Estimated by a model fitted to DFT

{"compound": "Ti4O5(001)/AuZn(100)", "method": "surrogate r2SCAN+rVV10", "work of separation [J/m²]": 1.81}
{"compound": "TmN(100)/AcOCl(001)", "method": "surrogate r2SCAN+rVV10", "work of separation [J/m²]": 0.37}
{"compound": "Ho(10-10)/Ta2N(11-2-1)", "method": "surrogate r2SCAN+rVV10", "work of separation [J/m²]": 3.42}
{"compound": "C2/m MgV2O6(001) on P63mc BeO(10-10)", "method": "surrogate r2SCAN+rVV10", "work of separation [J/m²]": 1.11}
{"compound": "ThTe(111)/Sc2Si2O7(110)", "method": "surrogate r2SCAN+rVV10", "remark": "this method failed a lab check: work of separation", "work of separation [J/m²]": 1.51}
{"compound": "MoN(10-10)/CrB4(101)", "method": "surrogate r2SCAN+rVV10", "work of separation [J/m²]": 4.21}
{"compound": "YMg(100)/GdGaO3(001)", "method": "surrogate r2SCAN+rVV10", "remark": "this method failed a lab check: work of separation", "work of separation [J/m²]": 2.7}
{"compound": "MoP(10-11)/Pb2ZrTiO6(110) [perovskite (100)]", "method": "surrogate r2SCAN+rVV10", "remark": "this method failed a lab check: work of separation", "work of separation [J/m²]": 1.83}
{"compound": "RhTe(10-11)/IrGe(001)", "method": "surrogate r2SCAN+rVV10", "work of separation [J/m²]": 2.34}
{"compound": "Sc(0001) on top of Mg-terminated MgB2(0001)", "method": "surrogate r2SCAN+rVV10", "remark": "this method has passed no lab check, and failed one on pairs that react", "work of separation [J/m²]": 2.14}
{"compound": "Be(0001)/KBiS2(10-14)", "method": "surrogate r2SCAN+rVV10", "remark": "this method failed a lab check: work of separation", "work of separation [J/m²]": 0.78}
{"compound": "FeNi3(111)/BeS(110)", "method": "surrogate r2SCAN+rVV10", "remark": "this method failed a lab check: work of separation", "work of separation [J/m²]": 1.42}
{"compound": "Pmc21 AlGaN2(010) [wurtzite (10-10)] on I41/a BaAu2O4(100)", "method": "surrogate r2SCAN+rVV10", "work of separation [J/m²]": 2.09}
{"compound": "Ni3Sn4(001)/In(101)", "method": "surrogate r2SCAN+rVV10", "work of separation [J/m²]": 1.39}
{"compound": "P21/m Pt6Si5(001) on Fd-3m NdMg2(110)", "method": "surrogate r2SCAN+rVV10", "work of separation [J/m²]": 3.29}
{"compound": "C2/m SrBi2O4(100) on P42/mnm GeO2(100)", "method": "surrogate r2SCAN+rVV10", "work of separation [J/m²]": 0.35}